# Values estimated by a neural network for materials that may not exist (not calculations)

formula  symmetry  case  functional  VBM depth below vacuum [eV]
CaFeVSb2(PO4)6  R3  (02-21) surface, from the bulk band edges  ML-HSE  8.45
Ga2GeTe  I-42d  (001) surface, from the bulk band edges  ML-r2SCAN+rVV10  4.60
S1 Te2 Y2(0 1 1) slab  Immm  from the bulk band edges  ML-r2SCAN+rVV10  5.56
gallium(III) sulfide(0 0 1) slab  I4_1/amd  from the bulk band edges  ML-r²SCAN  6.04